Note: every value here is a machine-learned estimate of the named method's result; none was calculated or measured. Some random noise has been added.

The short answer is that the ML-estimated r2SCAN dopant segregation energy (best interface site relative to the semiconductor interior, negative if the interface is preferred) for the Ag interstitial at the interface between NbO and Si(111) (remark: an idealized interface) is -1.6 eV.
ML-estimated r2SCAN best-site segregation energy (interface minus semiconductor interior) for Ca (fcc) on SiGe(110) with Be on the Si sublattice at the interface (remark: an idealized interface): about -1.2 eV.
At the ML-estimated r2SCAN level, the segregation energy per dopant atom for the Na interstitial at the interface of Ti5Sn3 (relaxed from COD 1541129) on Si(111) (remark: an idealized interface) is about -0.7 eV.
The segregation energy for the Li_i defect at the interface of GdSi2 on Si(110) (remark: an idealized interface), according to ML-estimated r2SCAN, is -0.8 eV.
For a single In atom replacing Si at the boundary between Si(001) and a film of YIr (relaxed from COD 1523282) (remark: an idealized interface), ML-estimated r2SCAN gives the dopant segregation energy as -1.9 eV.
The ML-estimated r2SCAN functional places the segregation energy per atom (most stable interface position minus a position inside the semiconductor) for one Sb atom in place of a host Si atom placed at the amorphous ScTaO4-on-Si(001) interface (remark: an idealized interface; a learned potential made the glass) at -0.2 eV.
Using ML-estimated r2SCAN, we find that the segregation energy (dopant energy at the best interface site minus that inside the semiconductor) for one Zn atom in an interstitial position in the interfacial region of Ti5Sn3/Si(001) (remark: an idealized interface) is -2.66 eV.
In the case of Ti at an interstitial site placed at the RhSi (FeSi type)-on-SiGe(001) interface (remark: an idealized interface), the best-site segregation energy (interface minus semiconductor interior) from ML-estimated r2SCAN is -2.6 eV.
Using ML-estimated r2SCAN, we find that the segregation energy for Y2In on Si(001) with an extra B atom between lattice sites at the interface (remark: an idealized interface) is -3.2 eV.
For the segregation energy (energy change on moving the dopant from inside the semiconductor to its most stable interface site) for the Tm/SiGe(110) interface with one C atom in place of a host Si atom (remark: an idealized interface), the ML-estimated r2SCAN value is about -1.59 eV.
Result for substitutional C at the interface that Ge(001) forms with Tl (remark: an idealized interface), ML-estimated r2SCAN level, interface segregation energy: about 0.0 eV.
